Machine-learning estimates, not calculations

Q: What does ML-HSE06 give for a Na interstitial defect adjacent to substitutional P on the O site in monoclinic ZrO2 in P21/c, #14?
A: The pair binding energy (energy released on pairing) for P_{O}^- + Na_{i}^- ⇌ (P_{O}–Na_{i})^2- is 0.29 eV.

Task: estimate the ML-HSE06 result for a K interstitial defect adjacent to substitutional Lu on the Hf site in monoclinic HfO2 in P21/c, #14.
Answer: pair binding energy (energy released on pairing) for Lu_{Hf}^- + K_{i}^+ ⇌ (Lu_{Hf}–K_{i})^0 0.35 eV

Task: estimate the ML-predicted HSE06 result for Y on Al's site next to interstitial Ni in α-Al2O3 in R-3c.
Answer: pair binding energy (energy released on pairing) for neutral pair from neutral constituents 0.3 eV

Task: estimate the surrogate HSE06 result for a Fe interstitial defect adjacent to substitutional Re on the B site in hexagonal BN.
Answer: pair binding energy (energy released on pairing) for Re_{B}^0 + Fe_{i}^+ ⇌ (Re_{B}–Fe_{i})^+ 1.42 eV